Calculated results with some random noise added

Within approximate HSE06, F on O's site next to F on O's site in alpha-quartz SiO2 is found to have an energy released by the reaction F_O(-1) + F_O(-1) → F_O–F_O(-2) of -0.57 eV. Within approximate HSE06, Sn substituting for Ga with Mn substituting for Ga as its nearest neighbour in wurtzite GaN is found to have a complex binding energy for total charge +1 of -0.35 eV. Within approximate HSE06, a nearest-neighbor pair of substitutional Mg on the Ga sublattice and substitutional Fe on the Ga sublattice in β-Ga2O3 in C2/m is found to have a fixed-charge binding energy for Fe_Ga(0) + Mg_Ga(0) → Fe_Ga–Mg_Ga(0) of 0.57 eV. An aluminum atom occupying a zirconium site paired with gallium substituting for hafnium in HfZrO4 in Pc (an ordered alloy) was studied in approximate HSE06 (remark: some electrons of Al_Zr–Ga_Hf(-4) may be the host's own; the host may rearrange around Al_Zr–Ga_Hf(-4); some electrons of Ga_Hf(-3) may be the host's own; the host may rearrange around Ga_Hf(-3)), where its association energy for Al_Zr(-1) + Ga_Hf(-3) → Al_Zr–Ga_Hf(-4) equals 0.03 eV. C on O's site next to C on O's site in monoclinic HfO2 in P21/c was studied in approximate HSE06 (remark: a level of C_O–C_O may be missing), where its reaction energy gain for C_O(-2) + C_O(-2) → C_O–C_O(-4) equals -0.92 eV. Within approximate HSE06, the Be_B-V_N pair in h-BN in P63/mmc is found to have a pair binding energy at total charge +2 of 2.71 eV. Within approximate HSE06 hybrid DFT, the fluorine interstitial adjacent to a vanadium substitutional on silicon in 4H-carborundum in P63mc, hexagonal is found to have an E_b (positive means attraction) for vanadium_Si⁺ + F_i⁺ → (vanadium_Si-F_i)²⁺ of 1.09 eV. Within approximate HSE06, the Ca_Zr-H_i complex in monoclinic ZrO2 (remark: the host may rearrange around Ca_Zr–H_i(+1); the host may rearrange around Ca_Zr(0)) is found to have a complex binding energy, Ca_Zr(0) + H_i(+1) → Ca_Zr–H_i(+1) of 0.55 eV. Within approximate HSE06, S on As's site next to a vacancy of As in CuAu-I ordered InGaAs2 (an ordered alloy) is found to have a binding energy (Fermi level at mid-gap) of 0.04 eV. Within approximate HSE06, a complex of substitutional Nb on the Ti site and Mg substituting for Ti at nearest-neighbour separation in rutile (TiO2) (remark: sensitive to the host's soft mode) is found to have a E_B (neutral) of 2.63 eV. Nitrogen at an oxygen site paired with a missing oxygen atom in litharge-type SnO was studied in approximate HSE06, where its binding energy (attraction positive) for N_O(-1) + v_O(0) → N_O–v_O(-1) equals -0.06 eV. Within approximate HSE06, O on N's site next to O on N's site in wurtzite AlN is found to have a binding energy (attraction positive) for O_N(+1) + O_N(+1) → O_N–O_N(+2) of 0.07 eV. Substitutional Si on the C sublattice beside a N atom occupying a C site in C in Fd-3m was studied in approximate HSE06, where its binding energy (positive if they attract) (N_C(-1) + Si_C(0) → N_C–Si_C(-1)) equals 1.77 eV. The S_As substitutional defect in the first coordination shell of Si on the As sublattice in zinc-blende GaAs was studied in approximate HSE06, where its energy released by the reaction S_As(+1) + Si_As(-1) → S_As–Si_As(0) equals 0.28 eV. Within approximate HSE06, substitutional In on the Zn site in the first coordination shell of a vacancy left by a missing O atom in wurtzite ZnO in P63mc is found to have a pair binding energy at total charge +3 of -1.4 eV. Ga replacing a Ge atom beside a C_Ge substitution in germanium was studied in approximate HSE06, where its binding energy (Fermi level at the conduction band's bottom) equals 0.44 eV. Within approximate HSE06, the F_O-Mg_Ti complex in tetragonal SrTiO3 (remark: sensitive to the host's soft mode; the perfect host can distort, which the reference lacks; the host may rearrange around F_O–Mg_Ti(+1); the host may rearrange around Mg_Ti(0)) is found to have a binding energy (positive if they attract) (F_O(+1) + Mg_Ti(0) → F_O–Mg_Ti(+1)) of 0.07 eV. A complex of gallium replacing a cadmium atom and phosphorus at a tellurium site in zinc-blende CdTe was studied in approximate HSE06 (remark: the host may rearrange around P_Te(+1)), where its binding energy evaluated at the valence band's top equals 0.38 eV. The 1NN complex of Re at a site normally held by W with a single N atom replacing S in bulk 2H-WS2 was studied in approximate HSE06 (remark: the donor level of Re_W is probably too deep), where its binding energy (positive if they attract) (Fermi level at the valence band's top) equals 0.09 eV. The F_O-Sb_Sn complex in rutile SnO2 in P42/mnm was studied in approximate HSE06, where its binding energy, neutral complex from neutral partners equals -0.65 eV. The S vacancy and Ta substituting for Mo on neighbouring sites in bulk 2H-MoS2 was studied in approximate HSE06, where its binding energy in the neutral charge state equals -0.04 eV. Within approximate HSE06, the 1NN complex of the P-on-Si substitution with P on the Si sublattice in zircon, ZrSiO4 is found to have a Fermi-level-dependent binding energy at the valence band's top of -0.05 eV. C on the O sublattice and one Y atom in place of a host Al atom side by side in α-Al2O3 in R-3c was studied in approximate HSE06 (remark: C_O–Y_Al(+6) may not be converged; the host may rearrange around C_O–Y_Al(+6); C_O(+6) may not be converged), where its binding energy (positive if they attract) (C_O(+6) + Y_Al(0) → C_O–Y_Al(+6)) equals 1.05 eV. Within approximate HSE06, Cd on Ga's site next to a vacancy of Ga in zinc-blende GaP (remark: Cd_Ga–v_Ga(0) can rearrange into a lower defect; the host may rearrange around Cd_Ga–v_Ga(0); Cd_Ga–v_Ga can rearrange into a lower defect; v_Ga can rearrange into a lower defect) is found to have a binding energy for Cd_Ga(-1) + v_Ga(0) + h⁺ → Cd_Ga–v_Ga(0) of 2.06 eV. Within approximate HSE06, a complex of arsenic replacing a silicon atom and tellurium substituting for silicon in silicon is found to have a binding energy (Fermi level at mid-gap) of -0.02 eV. Within approximate HSE06, the first-neighbour pair formed by one Ca atom in place of a host Y atom and interstitial H in cubic Y2O3 is found to have an energy released by the reaction Ca_Y(-1) + H_i(-1) → Ca_Y–H_i(-2) of -0.51 eV. Within approximate HSE06, the nearest-neighbour configuration of a single Li atom replacing Mg and Li occupying one Mg site in rock-salt MgO is found to have a binding energy of the pair in charge state -1 of -0.1 eV. Within approximate HSE06, Cl on O's site next to Zn on Cu's site in Cu2O in Pn-3m is found to have a binding energy of the neutral pair of 1.22 eV. Substitutional boron on the silicon sublattice next to germanium at a silicon site in β-Si3N4 was studied in approximate HSE06, where its binding energy of the pair in charge state 0 equals -0.1 eV. Within approximate HSE06, the 1NN complex of Ge occupying one In site with substitutional Zr on the In site in bixbyite In2O3 is found to have a binding energy (positive if they attract) (between neutral defects) of -0.35 eV. Within approximate HSE06, Ti occupying one Hf site in the first coordination shell of a vacant Si site in HfSiO4 in I41/amd (remark: Ti_Hf–v_Si can rearrange into a lower defect; v_Si can rearrange into a lower defect) is found to have a binding energy (positive if they attract) (Ti_Hf(0) + v_Si(-3) → Ti_Hf–v_Si(-3)) of 1.26 eV. Mg replacing a Zn atom next to Zn at a Ga site in InGaZnO4 in P2/m (an ordered alloy) was studied in approximate HSE06, where its neutral-state association energy equals 0.31 eV.